In0.6875Al0.0625Ga0.25As/In0.625Ga0.375As0.5625P0.4375 on In0.25Al0.75As(001); ML-HSE06 + spin-orbit coupling (remark: this method failed a lab check); valence-band offset (In<sub>0.6875</sub>Al<sub>0.0625</sub>Ga<sub>0.25</sub>As minus In<sub>0.625</sub>Ga<sub>0.375</sub>As<sub>0.5625</sub>P<sub>0.4375</sub>) 0.23 eV
K<sub>2</sub>LiScVF<sub>9</sub> (No. 15); ML-hybrid DFT (HSE06); predicted energy gap 3.70 eV
amorphous Sn77Ga14In9 oxide; ML-r2SCAN with HSE06's shift (remark: a learned potential made the glass; this method failed a lab check); predicted Tauc band gap 2.24 eV
RaSO<sub>4</sub> (No. 60); ML-hybrid DFT (HSE06) (remark: without LO-TO splitting); highest optical phonon frequency at Γ 1206 cm⁻¹